Read every value below as a machine-learned estimate of what the stated method would give, not as a calculation or measurement. Some random noise has been added.

As for interstitial C at an interface site in the Al (fcc)/Si(111) stack (remark: an idealized interface), the interfacial segregation energy with estimated r²SCAN comes out at -3.0 eV.
If estimated r²SCAN is used for one Bi atom in place of a host Si atom at the interface that Si(001) forms with V₃Ge (relaxed from COD 1538974) (remark: an idealized interface), the resulting segregation energy per atom (most stable interface position minus a position inside the semiconductor) is -1.1 eV.
If estimated r²SCAN is used for Se on the Si sublattice located at the Si(111)/TiCu₂Al boundary (remark: an idealized interface), the resulting segregation energy (energy change on moving the dopant from inside the semiconductor to its most stable interface site) is -2.5 eV.
Our estimated r²SCAN estimate of the segregation energy per dopant atom for substitutional Sn on the Ge site at the boundary between Ge(001) and a film of amorphous Tm₀.₉Zn₀.₁O₁.₄₅ (remark: an idealized interface; a learned potential made the glass) is about -0.28 eV.
The estimated r²SCAN number for the segregation energy per atom (most stable interface position minus a position inside the semiconductor) of Te at a site normally held by Si at the ScRu/Si(001) interface (remark: an idealized interface) is -1.3 eV.
At the estimated r²SCAN level, the best-site segregation energy for As on the Si sublattice at the buried interface of NbSi₂-covered SiGe(001) (remark: an idealized interface) is -0.8 eV.
Note that the estimated r²SCAN best-site segregation energy (interface minus semiconductor interior) for one Bi atom in place of a host Si atom at an interface site in the Os (hcp)/Si(001) stack (remark: an idealized interface) is -1.2 eV.
With estimated r²SCAN, the segregation energy (best interface site versus semiconductor bulk, negative values favour pile-up) for a substitutional Zn atom at an interface site in the Ir/SiGe(110) stack (remark: an idealized interface) is -1.63 eV.
Estimated r²SCAN predicts the dopant segregation energy (best interface site relative to the semiconductor interior, negative if the interface is preferred) for the ReSi (relaxed from COD 4124670)/Si(111) heterointerface hosting a substitutional Se atom (remark: an idealized interface) to be about -1.2 eV.
Question: For one P atom in place of a host Si atom located at the Si(001)/amorphous Mg₀.₈Al₀.₂O₁.₁ boundary (remark: an idealized interface; a learned potential made the glass), what is the dopant segregation energy (best interface site relative to the semiconductor interior, negative if the interface is preferred) in estimated r²SCAN? Answer: about -0.5 eV.
For an interstitial Zn atom at the Sc₂Pt/Si(110) interface (remark: an idealized interface), the bulk-to-interface transfer energy (dopant energy at the best interface site minus that in the semiconductor) expected from estimated r²SCAN is about -1.7 eV.
Here the interfacial segregation energy for a single Ni interstitial at the interface of LaB₆ (relaxed from COD 2104747) on Si(111) (remark: an idealized interface) is given by estimated r²SCAN as -0.6 eV.
The estimated r²SCAN result for the segregation energy per atom (most stable interface position minus a position inside the semiconductor) of the Pb/SiGe(001) heterointerface hosting the Ag_i defect (remark: an idealized interface) is -2.6 eV.
If estimated r²SCAN is used for the Au₂Ga/Ge(001) interface with an interstitial O atom (remark: an idealized interface), the resulting minimum segregation energy (interface minus semiconductor interior, at the most favourable site) is about -0.4 eV.
For the segregation energy (final minus initial energy as the dopant leaves the semiconductor interior for the best interface site) of substitutional Se at the junction of amorphous SrO and SiGe(001) (remark: an idealized interface; a learned potential made the glass), estimated r²SCAN yields about -0.88 eV.
Going by estimated r²SCAN, the segregation energy (best interface site versus semiconductor bulk, negative values favour pile-up) for S at a site normally held by Si at the amorphous Ta₀.₇La₀.₃O₂.₂/Si(001) interface (remark: an idealized interface; a learned potential made the glass) should be -1.3 eV.
Estimated r²SCAN puts the segregation energy per dopant atom for amorphous La₀.₈Si₀.₂O₁.₆ on Si(001) with Sc at an interstitial site at the interface (remark: an idealized interface; a learned potential made the glass) at about -1.7 eV.
The short answer is that the estimated r²SCAN dopant segregation energy (best interface site relative to the semiconductor interior, negative if the interface is preferred) for substitutional As located at the Si(111)/Cr boundary (remark: an idealized interface) is about -0.94 eV.
